ML-DFT (r2SCAN) predicts that PdMgHf4 (I4/mcm) has a colour CIELAB (L*) of 80. ML-DFT (r2SCAN) gives Ga4PdIn (F-43m) a colour CIELAB (L*) of 91.